# ML estimates for real and hypothetical materials (not simulated directly)

ML-DFT-r2SCAN gives NbRu3C2As2 [P3m1] a bulk modulus of 241 GPa. ML-HSE06 on a learned potential's paths predicts that Cd migration by the vacancy mechanism in Cd4TeS3 [P-43m] (charge: 2, path: the easiest) has a migration barrier of 0.78 eV. ML-DFT-r2SCAN predicts that the neutral Se vacancy (VSe) in Li8 Sb2 Se1 [Immm, No. 71] (in the selenium-rich limit) has a defect formation energy of 4.67 eV. ML-DFT-r2SCAN gives the Sc-Ir-Ga compound Sc$_2$Ir$_3$Ga [P$\bar{3}$m1, No. 164] an energy of formation of -0.97 eV/atom. ML-r2SCAN+rVV10 with HSE06 band edges predicts that fcc Pt(111) on c-BN(110) (remark: this method failed a lab check) has an electron barrier of 3.24 eV. ML-r2SCAN+rVV10 gives C2/m Ni3Sn4(001) on P-3m1 Ag2BaS2(0001) (remark: this method failed a lab check) a work of separation of 1.14 J/m². ML-DFT-r2SCAN predicts that the sodium tin oxide Na$_6$SnO$_5$ [I4mm, No. 107] (remark: without LO-TO splitting) has a top optical phonon of 594 cm-1. ML-r2SCAN+rVV10 gives a-Nb$_{54}$Se$_{19}$Sn$_{18}$Sb$_9$ (remark: a learned potential made the glass) a formation energy of -0.24 eV/atom. ML-DFT-r2SCAN gives a-Ta$_2$O$_5$–SiO$_2$–Ga$_2$O$_3$ (40.3 mol% Ta$_2$O$_5$, 45 mol% SiO$_2$, 14.7 mol% Ga$_2$O$_3$) (remark: a learned potential made the glass) a static dielectric constant of 10.5. ML-r2SCAN, quasi-harmonic to first order gives Y2Cu2Rh [C2/c] a mean linear thermal expansion at 300 K by r2SCAN of 12.0 10⁻⁶/K. ML-DFT-r2SCAN predicts that a-S$_{48}$Te$_{23}$Ge$_{18}$Si$_{11}$ (remark: a learned potential made the glass) has a static dielectric constant of 9.0. ML-DFT-r2SCAN predicts that Ag23 F8 Li1 S8 [P1, No. 1] has a static permittivity of 15.9. ML-DFT-r2SCAN gives the Ti-Zn-Mo compound TiZnMo$_2$ [Immm, No. 71] an energy of formation of -0.07 eV/atom. ML-r2SCAN with HSE06 band edges gives the Sn vacancy (VSn) in Hg1 In2 P6 Rb2 Sn2 [I4/mmm, No. 139] (remark: further charges may be stable) a transition level above valence band (0/-1) of 1.00 eV. ML-r2SCAN+rVV10 predicts that the barium silver gallium sulfide Ba$_4$AgGaS$_6$ [P2$_1$/c, No. 14] (remark: without LO-TO splitting) has a top optical phonon of 358 cm-1. ML-DFT-r2SCAN gives S2 Se15 Sn7 Y2 [Pbcm, No. 57] a mean electron mass of 0.276 m_e. ML-r2SCAN+rVV10 gives the lithium indium bromide LiInBr$_3$ [P2$_1$/m, No. 11] a bulk modulus of 16.8 GPa. ML-DFT-r2SCAN predicts that the Au_Ge–Ge_Au double antisite in gold germanide AuGe [Fddd, No. 70] (charge: 0) has an energy to exchange two nearby atoms of 0.46 eV. ML-DFT-r2SCAN predicts that Sr solute in Mo at 900 K has a free energy of segregation to grain boundaries of -2.20 eV. ML-DFT-r2SCAN gives the Zr-Nb-W compound ZrNb$_2$W$_3$ [P$\bar{3}$m1, No. 164] a phonon-limited resistivity at 300 K of 12.1 μΩ cm. ML-PBEsol + spin-orbit coupling predicts that the Ti-Mn-Co-W compound TiMnCoW [P4/mmm, No. 123] has a phonon-limited resistivity at 300 K of 29.0 μΩ cm. ML-DFT-r2SCAN predicts that ordered Zr$_{0.125}$Ti$_{0.875}$O$_2$ [C2/m, No. 12] has a static permittivity of 72. ML-DFT-r2SCAN predicts that the Na_Y–Y_Na double antisite in yttrium sodium oxide Y$_5$Na$_2$O$_{12}$ [C2/m, No. 12] (charge: 0) has an energy to exchange two nearby atoms of 0.89 eV. ML-DFT-r2SCAN gives amorphous Ta52Sc28Al12Si8 oxide (remark: a learned potential made the glass) a static dielectric constant of 15.9.